Approximate values from a learned model for known or invented materials (not simulated directly):

crystal	space group	system	theory	remark	result
TlMnInCl4	P21/m	-	ML-r²SCAN+U+rVV10	-	maximum integrated spin magnetization within an atomic sphere 4.33 Bohr magnetons
Ag2Cr2O7	P-1	-	ML-r2SCAN	-	conduction-band Fröhlich electron–phonon coupling constant 4.2
K4Ca3NiS4F4	Pnma	-	ML-r2SCAN	-	ΔE to next CB (same spin) 0.01 eV
cadmium selenide	F-43m	In dopant on a Cd site, at the chemical potential limit most favorable to the defect	ML-r²SCAN with HSE06 band edges	further charges may be stable	ΔEf(q = +1) with the Fermi energy at the VBM -1.29 eV